Surrogate-model predictions

Task: estimate the estimated r²SCAN+rVV10 result for Pm-3m TiRu(100) on Pmmn RuB2(110).
Answer: work of separation 4.7 J/m²

Q: What does estimated r²SCAN+rVV10 give for tetragonal NiSi3P4(100) with a cubic HfN(100) overlayer (remark: this method failed a lab check: work of separation)?
A: The work of separation is 1.7 J/m².

Task: estimate the estimated r²SCAN+rVV10 result for P-4m2 InGaAs2(100) [zincblende (110)] on Pm-3m CsBr(110).
Answer: work of separation 0.4 J/m²

Task: estimate the estimated r²SCAN+rVV10 result for cubic SrTl(111) with a cubic ScSb(100) overlayer.
Answer: work of separation 1 J/m²

Q: What does estimated r²SCAN+rVV10 give for cubic Cu3TaS4(100) with an orthorhombic HfSi(110) overlayer (remark: this method failed a lab check: work of separation)?
A: The work of separation is 1.4 J/m².

Task: estimate the estimated r²SCAN+rVV10 result for zinc-blende AlSb(110) with a tetragonal Hf3Ge2(110) overlayer (remark: this method failed a lab check: work of separation).
Answer: work of separation 2.1 J/m²

Q: What does estimated r²SCAN+rVV10 give for orthorhombic FeP2(001) with a ferroelectric orthorhombic ZrO2(210) overlayer?
A: The work of separation is 1.6 J/m².

Q: What does estimated r²SCAN+rVV10 give for Pm-3m VRh3(111) on Pm-3m NdZn(111)?
A: The work of separation is 3.5 J/m².

Task: estimate the estimated r²SCAN+rVV10 result for zircon-type YVO4(100) covered by AgMg(110) (remark: this method failed a lab check: a work of adhesion's change between two substrates).
Answer: work of separation 0.7 J/m²

Task: estimate the estimated r²SCAN+rVV10 result for tetragonal Sn(100) with an orthorhombic RuB2(001) overlayer.
Answer: work of separation 2.8 J/m²

Task: estimate the estimated r²SCAN+rVV10 result for orthorhombic Cu3Ge(100) with a hexagonal Sr(10-10) overlayer.
Answer: work of separation 1.8 J/m²

Q: What does estimated r²SCAN+rVV10 give for hexagonal MoTe2(0001) with an AlB2-type YSi2(10-11) overlayer (remark: this method failed a lab check: work of separation)?
A: The work of separation is 0.4 J/m².